amorphous Nb52Hf44Fe4 oxide by ML-r2SCAN+rVV10 (remark: a learned potential made the glass) → elastic modulus 98 GPa
amorphous As36Sc33Te31 by ML-r2SCAN+rVV10 (remark: a learned potential made the glass) → elastic modulus 43 GPa
bcc technetium, dilute Si dopant by ML-r2SCAN → solution energy relative to the elemental solute -0.9 eV
tetragonal Co7Ni9Ir14 (1 0 0) surface (I41md, #109) by ML-r2SCAN → surface energy per unit area 2.6 J/m²
C14H18Cl4 (P21/c) by ML-r2SCAN+rVV10 → valence-band hole effective mass 6 mₑ
Nb5Si3 deposited on c-BN(110) by ML-r2SCAN → specific interfacial energy 4.0 J/m²
Ba2YCu5Te6 (C2/m), (100) surface, from the bulk band edges by ML-r2SCAN → VBM depth below vacuum 3.6 eV
orthorhombic NaCa2RhO4 (0 1 0) surface (Cmmm, #65) by ML-r2SCAN → VBM depth below vacuum 2.6 eV
Pd(001) on top of Ni2Si(210) (Co2Si type) by ML-r2SCAN+rVV10 (remark: this method failed a lab check) → reversible work per unit area to separate the interface into two free surfaces 4.0 J/m²
rhombohedral Sr4PtO6 (R-3c, #167), neutral Sr monovacancy, Sr-rich by ML-r2SCAN → formation enthalpy 6.7 eV
monoclinic TaBe2Al2Zn2PN8 (0 1 0) surface (P21/c, #14) by ML-r2SCAN → VBM depth below vacuum 5.1 eV
Pt3Ga deposited on ZnO(000-1) by ML-r2SCAN with HSE06 band edges (remark: this method failed a lab check) → n-type barrier height 0.2 eV
Fm-3m ThO2(110) on F-43m GeC(110) by ML-r2SCAN+rVV10 with HSE06 band edges → valence band offset ΔE_v (positive if lower in GeC) -2.5 eV
orthorhombic Tl3LuAlCl15 (C2221, #20) by ML-r2SCAN → bulk elastic modulus 9 GPa
Fd-3m ScNi2(110)/P-4m2 AlInAs2(112) [zincblende (110)] by ML-r2SCAN+rVV10 (remark: this method failed a lab check) → work per unit area to separate the interface into two free surfaces 2.6 J/m²
hexagonal Y3PdPt2In3 (P-62m, #189) by ML-r2SCAN → G-modulus 37 GPa
orthorhombic Nb2Pd3Se8 (Pbam, #55), interstitial H atom, in the growth that favours it most by ML-r2SCAN with HSE06 band edges (remark: further charges may be stable) → formation energy (E_F = E_g/2) 1.1 eV
Pd3GaGe4 (P21/m), (012) surface by ML-r2SCAN → N adsorption energy (r2SCAN) 0.8 eV
tetragonal CaPd2O2 (1 0 1) surface (I41/amd, #141) by ML-r2SCAN → VBM depth below vacuum 3.9 eV
non-crystalline P0.17Te0.48Se0.35 by ML-r2SCAN+rVV10 (remark: a learned potential made the glass) → elastic modulus 17 GPa
rhombohedral CrLaO3 (R-3c, #167), vacancy-mediated Cr self-diffusion, ion charge: 3, path: the easiest by ML-r2SCAN+U on a learned potential's paths → E_m 3.6 eV
trigonal BaOsTeO6 (0001) surface (P312, #149), from the bulk band edges by ML-HSE06 → VBM depth below vacuum 3.4 eV
monoclinic Na2RuNbO6 (0 1 1) surface (P21/c, #14) by ML-r2SCAN → VBM depth below vacuum 4.8 eV
monoclinic Y3CuGa3 (C2/m, #12) by ML-r2SCAN → formation energy from the elements -0.7 eV atom⁻¹